Surrogate-model predictions

Calculations on Ni(111) in contact with Sr-terminated SrHfO3(010) with surrogate r2SCAN+rVV10 (remark: this method failed a lab check: a work of adhesion's change between two substrates) yield a work of separation of 1.33 J/m².
Calculations on Fm-3m HfN(100) on Pnma YCuS2(100) with surrogate r2SCAN+rVV10 (remark: this method failed a lab check: work of separation) yield a work of separation of 1.07 J/m².
Calculations on an orthorhombic Y4C5(010)/L10 NbIr(101) junction with surrogate r2SCAN+rVV10 yield a work of separation of 3.49 J/m².
With surrogate r2SCAN+rVV10, we obtain for a cubic TiW(110) [bcc (110)]/cubic ErSb(100) junction a work of separation of 2.5 J/m².
With surrogate r2SCAN+rVV10, we obtain for an orthorhombic PbZrO3(001)/chalcopyrite MgGeAs2(001) junction a work of separation of 1.04 J/m².
With surrogate r2SCAN+rVV10, we obtain for a hexagonal C(0001)/cubic GaN(111)A junction (remark: this method failed a lab check: work of separation) a work of separation of 0.74 J/m².
With surrogate r2SCAN+rVV10, we obtain for a hcp Os(0001)/hexagonal NbSe2(0001) junction a work of separation of 1.53 J/m².
Calculations on a tetragonal TaO2(100)/cubic RbBr(100) junction with surrogate r2SCAN+rVV10 (remark: this method failed a lab check: work of separation) yield a work of separation of 0.42 J/m².